# Estimates from a network trained on simulations

When a-(Al$_{2}$O$_{3}$)$_{0.258}$(SiO$_{2}$)$_{0.503}$(MgO)$_{0.239}$ is calculated with an ML model of a learned potential, the density (d) is 2.6 g/cm^3.